Surrogate-model predictions

crystal & method & remark & result \\
\hline
SrHCl(001) [P4/nmm] with a Rh(111) [Fm-3m] overlayer & estimated r2SCAN+rVV10 & this method failed a lab check: work of separation & ideal work of separation (W_sep) 0.65 J/m^2 \\
CaCd2P2(10-11) [P-3m1] with a PbTiO3(100) [Pm-3m] overlayer & estimated r2SCAN+rVV10 & - & ideal work of separation (W_sep) 0.77 J/m^2 \\
F-43m AlP(110) on Imma MgB7(001) & estimated r2SCAN+rVV10 & - & ideal work of separation (W_sep) 2.08 J/m^2 \\
PtTe2(0001) [P-3m1] with an YSi2(11-20) [P6/mmm] overlayer & estimated r2SCAN+rVV10 & - & ideal work of separation (W_sep) 0.77 J/m^2 \\
Cmcm TaB(001) on R-3m SrSn2As2(0001) & estimated r2SCAN+rVV10 & - & ideal work of separation (W_sep) 1.59 J/m^2 \\
Rh(111)/CaWO4(001) stack & estimated r2SCAN+rVV10 & this method failed a lab check: a work of adhesion's change between two substrates & separation work 0.81 J/m^2 \\
FePt(001) [P4/mmm] with a NdHg(110) [Pm-3m] overlayer & estimated r2SCAN+rVV10 & - & ideal work of separation (W_sep) 3.32 J/m^2 \\
Ni(111) [Fm-3m] with a V3Si(100) [Pm-3n] overlayer & estimated r2SCAN+rVV10 & - & ideal work of separation (W_sep) 4.78 J/m^2 \\
Rb2SnCl6(100) [Fm-3m] with a SrO(100) [Fm-3m] overlayer & estimated r2SCAN+rVV10 & - & ideal work of separation (W_sep) 0.24 J/m^2 \\
Cmcm Pd3Te2(010) on Fm-3m RbF(100) & estimated r2SCAN+rVV10 & this method failed a lab check: work of separation & ideal work of separation (W_sep) 0.46 J/m^2 \\
P63/mmc Pm(0001) on F-43m CdTe(111)B & estimated r2SCAN+rVV10 & this method failed a lab check: work of separation & ideal work of separation (W_sep) 1.9 J/m^2 \\
P-3m1 Co2AlSi2(0001) on P-1 Bi4O7(010) & estimated r2SCAN+rVV10 & this method failed a lab check: work of separation & ideal work of separation (W_sep) 1.65 J/m^2 \\
Y2C(10-14) [R-3m] with a HgIn(10-14) [R-3m] overlayer & estimated r2SCAN+rVV10 & - & ideal work of separation (W_sep) 1.92 J/m^2 \\
I4/mmm Bi2O2Se(112) on R-3m LiCoO2(10-14) & estimated r2SCAN+rVV10 & - & ideal work of separation (W_sep) 0.81 J/m^2 \\
Hf3Si2(110) [P4/mbm] with a Ti2C(110) [Fd-3m] overlayer & estimated r2SCAN+rVV10 & - & ideal work of separation (W_sep) 4.4 J/m^2 \\
CoPt(101) [P4/mmm] with a La10Si8O3(10-10) [P6/mmm] overlayer & estimated r2SCAN+rVV10 & - & ideal work of separation (W_sep) 3.12 J/m^2 \\